Output of a DFT surrogate for real and hypothetical materials (not simulated directly).

According to ML-r2SCAN, SrIn3 (space group Pnma) has a v_F,rms of 5.86 ×10⁵ m/s.